Machine-learning estimates for real and hypothetical materials (not calculations).

When PrYSe<sub>3</sub>O<sub>12</sub> [P-3] is calculated with ML-r2SCAN shifted to the HSE06 gap, the direct optical absorption onset E<sub>onset</sub> at 1 μm⁻¹ is 6.72 eV.
We ran ML-r2SCAN+U shifted to the HSE06 gap on La<sub>11</sub>Ni<sub>2</sub>O<sub>20</sub> [P1] and found that its direct optical absorption onset E<sub>onset</sub> at 1 μm⁻¹ is 2.04 eV.
When NaTl<sub>2</sub>F<sub>8</sub> [C2/m] is calculated with ML-r2SCAN shifted to the HSE06 gap, the direct optical absorption onset E<sub>onset</sub> at 1 μm⁻¹ is 3.15 eV.
We ran ML-r2SCAN+rVV10 shifted to the HSE06 gap on Ca3SiO2F6 [P-3m1] and found that its direct optical absorption onset E<sub>onset</sub> at 1 μm⁻¹ is 7.70 eV.
When Sn<sub>4</sub>O<sub>4</sub>S<sub>3</sub> [Amm2] is calculated with ML-r2SCAN shifted to the HSE06 gap, the direct optical absorption onset E<sub>onset</sub> at 1 μm⁻¹ is 2.04 eV.
When Ga<sub>2</sub>AlP<sub>3</sub> [I-4m2] is calculated with ML-r2SCAN+rVV10 shifted to the HSE06 gap, the direct optical absorption onset E<sub>onset</sub> at 1 μm⁻¹ is 3.00 eV.
We ran ML-r2SCAN shifted to the HSE06 gap on NiHf<sub>2</sub>S<sub>4</sub> [P-1] and found that its direct optical absorption onset E<sub>onset</sub> at 1 μm⁻¹ is 1.01 eV.
We ran ML-r2SCAN+rVV10 shifted to the HSE06 gap on Sr2Si2Se5 [P21/c] and found that its direct optical absorption onset E<sub>onset</sub> at 1 μm⁻¹ is 3.21 eV.
When K<sub>3</sub>Hg<sub>2</sub>Cl<sub>2</sub>F<sub>5</sub> [I4/mmm] is calculated with ML-r2SCAN+rVV10 shifted to the HSE06 gap, the direct optical absorption onset E<sub>onset</sub> at 1 μm⁻¹ is 4.51 eV.
When Cs<sub>2</sub>TiO<sub>2</sub>Se [Cmcm] is calculated with ML-r2SCAN shifted to the HSE06 gap, the direct optical absorption onset E<sub>onset</sub> at 1 μm⁻¹ is 3.57 eV.
When Cs<sub>5</sub>AuSn<sub>2</sub> [P6<sub>3</sub>/mmc] is calculated with ML-r2SCAN+rVV10 shifted to the HSE06 gap, the direct optical absorption onset E<sub>onset</sub> at 1 μm⁻¹ is 0.84 eV.
We ran ML-r2SCAN+rVV10 shifted to the HSE06 gap on SrPbI4 [P2/m] and found that its direct optical absorption onset E<sub>onset</sub> at 1 μm⁻¹ is 3.75 eV.
When KAgBiCl<sub>5</sub> [C2/c] is calculated with ML-r2SCAN shifted to the HSE06 gap + SOC, the direct optical absorption onset E<sub>onset</sub> at 1 μm⁻¹ is 3.01 eV.
When Na<sub>3</sub>Nd(PO<sub>4</sub>)<sub>2</sub> [C2/m] is calculated with ML-r2SCAN shifted to the HSE06 gap, the direct optical absorption onset E<sub>onset</sub> at 1 μm⁻¹ is 7.19 eV.
We ran ML-r2SCAN+rVV10 shifted to the HSE06 gap on Sn3Bi2Se6 [R-3m] and found that its direct optical absorption onset E<sub>onset</sub> at 1 μm⁻¹ is 0.69 eV.
When PbLaF<sub>5</sub> [C2/c] is calculated with ML-r2SCAN shifted to the HSE06 gap, the direct optical absorption onset E<sub>onset</sub> at 1 μm⁻¹ is 6.88 eV.